# A fitted model's guesses

[ML-r2SCAN+rVV10] a-Si0.76Mg0.12Zr0.07Y0.05O1.47N0.26 (remark: a learned potential made the glass): gravimetric density = 2.9 g/cm^3
[ML-r2SCAN+rVV10] amorphous Cr39La30Ti31 oxide (remark: a learned potential made the glass): gravimetric density = 5.0 g/cm^3
[ML-r2SCAN+rVV10] a-SiO2-CaO-Y2O3 (molar ratio 77.7:18.7:3.6) (remark: a learned potential made the glass): gravimetric density = 2.7 g/cm^3
[ML-r2SCAN+rVV10] a-Hf0.46Al0.35Ti0.1La0.09O1.29N0.32 (remark: a learned potential made the glass): gravimetric density = 6.9 g/cm^3
[ML-r2SCAN+rVV10] amorphous Se79Mg10Al11 oxide (remark: a learned potential made the glass): gravimetric density = 4.0 g/cm^3
[ML-r2SCAN+rVV10] a-Se45Sb36As19 (remark: a learned potential made the glass): gravimetric density = 5.2 g/cm^3
[ML-DFT-r2SCAN] amorphous W40B53Ti7 (remark: a learned potential made the glass): gravimetric density = 12.6 g/cm^3
[ML-r2SCAN+rVV10] amorphous Si25Sn75 alloy (remark: a learned potential made the glass): gravimetric density = 5.4 g/cm^3
[ML-r2SCAN+rVV10] a-WO3-Al2O3 (molar ratio 86.4:13.6) (remark: a learned potential made the glass): gravimetric density = 5.0 g/cm^3
[ML-r2SCAN+rVV10] a-SiO2-ZnO-P2O5-Ta2O5 (molar ratio 61.6:30.3:5.4:2.7) (remark: a learned potential made the glass): gravimetric density = 3.2 g/cm^3
[ML-r2SCAN+rVV10] a-Al0.71La0.21Ba0.08O0.35N0.74 (remark: a learned potential made the glass): gravimetric density = 4.3 g/cm^3
[ML-r2SCAN+rVV10] a-BaO-Ta2O5 (molar ratio 76.5:23.5) (remark: a learned potential made the glass): gravimetric density = 6.3 g/cm^3
[ML-DFT-r2SCAN] amorphous Ru65P13Zr12Ge10 alloy (remark: a learned potential made the glass): gravimetric density = 8.9 g/cm^3
[ML-r2SCAN+rVV10] a-Si80W20 (remark: a learned potential made the glass): gravimetric density = 6.4 g/cm^3
[ML-r2SCAN+rVV10] amorphous Sr67Ga33 oxynitride with 50% N (remark: a learned potential made the glass): gravimetric density = 4.6 g/cm^3
[ML-r2SCAN+rVV10] a-Ge54Te35Si11 (remark: a learned potential made the glass): gravimetric density = 5.1 g/cm^3
[ML-DFT-r2SCAN] a-Co46P35B19 (remark: a learned potential made the glass): gravimetric density = 6.2 g/cm^3
[ML-r2SCAN+rVV10] amorphous Al68La32 oxynitride with 47% N (remark: a learned potential made the glass): gravimetric density = 4.5 g/cm^3
[ML-r2SCAN+rVV10] amorphous Ga49Sb27Y24 alloy (remark: a learned potential made the glass): gravimetric density = 5.9 g/cm^3
[ML-r2SCAN+rVV10] a-Ge43Ta32As23Sb2 (remark: a learned potential made the glass): gravimetric density = 9.2 g/cm^3
[ML-r2SCAN+rVV10] amorphous Te46Si41Ca13 oxide (remark: a learned potential made the glass): gravimetric density = 4.1 g/cm^3
[ML-DFT-r2SCAN] amorphous Fe66Cu22Si12 alloy (remark: a learned potential made the glass): gravimetric density = 7.5 g/cm^3
[ML-r2SCAN+rVV10] a-In2O3-HfO2 (molar ratio 63.9:36.1) (remark: a learned potential made the glass): gravimetric density = 7.5 g/cm^3
[ML-r2SCAN+rVV10] a-Te57Ge39Sb4 (remark: a learned potential made the glass): gravimetric density = 5.6 g/cm^3